Ti₄Cr₃Ag₂Si₃O₂₄ in #5 / ML-DFT-r2SCAN (remark: without LO-TO splitting) / highest zone-center phonon frequency: 1109 cm⁻¹
Nb₃Al₂C(100) [P4₁32] on top of Ti(0001) [P6₃/mmc], lattice match 4 / ML-r2SCAN+rVV10 (remark: this method failed a lab check) / work of separation: 4.49 J/m²
amorphous Ge₁₇Si₂₂Sb₃₉Se₂₂ (at.%) / ML-r2SCAN+D3 (remark: a learned potential made the glass) / estimated gap without tail states: 1.16 eV
Pm-3m NdHg(110) on R3m MoS2(0001) / ML-r2SCAN+rVV10 with HSE06 band edges (remark: this method failed a lab check; 4f levels left out) / electron barrier: 0.41 eV
amorphous GeO₂–SiO₂–HfO₂ (50 mol% GeO₂, 30 mol% SiO₂, 20 mol% HfO₂) / ML-r2SCAN+rVV10 (remark: a learned potential made the glass) / density: 4.21 g/cm³
PdMg₂Sr(010) in #63 / ML-RPBE / adsorption energy of N by RPBE: -0.32 eV
Cu₄Tl₃Pu₃BSe₁₁ in #12 / ML-DFT-r2SCAN / estimated band gap: 0.00 eV
film of Sc(0001) on PtCoO₂(112̄0) / ML-r2SCAN+rVV10 (remark: this method failed a lab check) / work of separation: 5.37 J/m²
amorphous As79La21 oxide / an ML model of a learned potential / density: 4.20 g/cm³
NbI₂ homobilayer / ML-r2SCAN+rVV10 (remark: this method failed a lab check) / work of separation: 0.240 J/m²
amorphous SiO₂–WO₃ (73 mol% SiO₂, 27 mol% WO₃) / ML-r2SCAN+rVV10 (remark: a learned potential made the glass) / Young's modulus: 50.2 GPa
amorphous Hf₀.₃₂Si₀.₃₁Al₀.₂₆La₀.₁₁O₀.₈N₀.₆₈ / ML-r2SCAN+rVV10 (remark: a learned potential made the glass) / density: 5.89 g/cm³
Cs2NaAsS4 in C2/m, (10-1) surface / ML-r2SCAN+rVV10 / ionization potential: 4.64 eV
Pb(001) on Si3N4(0001) (β-silicon nitride structure) / ML-r2SCAN+rVV10 (remark: this method failed a lab check) / work of separation: 0.63 J/m²
Mg₄NaAs₃ in #123 / ML-r2SCAN+rVV10 / mean lattice thermal conductivity with one isotope of each element at 300 K by the Boltzmann equation in r2SCAN: 2.07 W/(m K)
GaSr₂GeN in #11, Mg on the Ga site (Mg_Ga) / ML-r2SCAN with HSE06 band edges (remark: further charges may be stable) / transition level above valence band (+1/0): 0.01 eV
PtSe₂(0001) [P3̄m1] on top of HfSiO₄(110) [I4₁/amd] / ML-r2SCAN+rVV10 (remark: this method failed a lab check) / work of separation: 0.28 J/m²
hydrogen in nickel at 400 K / ML-DFT-r2SCAN / free energy of segregation to grain boundaries: -0.32 eV
TiFeO₃ in #15 / ML-r2SCAN+U and HSE06 / electronic permittivity: 5.27
Ge₃SiS₈ in #111 / ML-r2SCAN+rVV10 / bulk modulus: 32.0 GPa
TlZnAl₅ in #156 / ML-r2SCAN, from the Fermi surface / mean plasma frequency: 8.36 eV
Ga₂AsP(001)/CaSi interface / ML-DFT-r2SCAN / interface energy: -0.43 J/m²
SeO in P21/c / ML-r2SCAN+rVV10 / formation energy: -0.41 eV per atom
GeS₂ in #186 / ML-r2SCAN+rVV10 / shear modulus: 24.8 GPa
SbSe₅ in #63 / ML-r2SCAN+rVV10 / estimated band gap: 0.00 eV
Ti12InSn3 in Pmmm / ML-DFT-r2SCAN / plasma frequency: 2.26 eV
Al₃NiB₂Rh₃ in #12 / ML-DFT-r2SCAN / formation energy: -0.64 eV per atom
TiMgBa₂Se₅(010) in #36, from the bulk band edges / ML-DFT-HSE06 / ionization potential: 6.15 eV
AlSb(110)/ZrGe₂ interface / ML-DFT-r2SCAN / interface energy: 0.82 J/m²
RuSr₂F₈(010) in #12, from the bulk band edges / ML-DFT-HSE06 / ionization potential: 7.73 eV
OsTh₅Te₄ in #193 / ML-HSE06 with spin-orbit coupling / estimated band gap: 0.00 eV
Pnma PtSi(101) on I-42d MgGeP2(001) / ML-r2SCAN+rVV10 (remark: this method failed a lab check) / work of separation: 1.97 J/m²